Machine-learning estimates, not calculations

Ga (010) on Mo2N (100) (anti-anatase type) by surrogate r2SCAN+rVV10 (remark: this method has passed no lab check, and failed one on pairs that react) => interfacial cleavage energy 2.71 J/m²
cubic SnF3 (100) on a trigonal HfS2 (0001) substrate by surrogate r2SCAN+rVV10 => work of separation (WoS) 0.17 J/m²